ML estimates for real and hypothetical materials (not first-principles results)

Mn2SiBiSe2 [P-4m2] was studied in ML-DFT (r2SCAN), where its modulus of rigidity (G) equals 16.5 GPa.
Within ML-r2SCAN, averaged at 300 K, over all directions, Be$_2$InSi$_2$N$_5$ [P2$_1$, monoclinic] is found to have a mean hole effective mass m$_h$* of 1.50 m_0.
Within ML-r2SCAN, quasi-harmonic to first order, Fe$_3$Ge [P2, monoclinic] is found to have a direction-averaged linear expansion coefficient α$_L$(300 K) computed with the r2SCAN functional of 14.4 ×10⁻⁶ K⁻¹.
Within ML-DFT (r2SCAN), the Co host with Si solute at T = 750 K is found to have a grain boundary segregation free energy of -0.28 eV.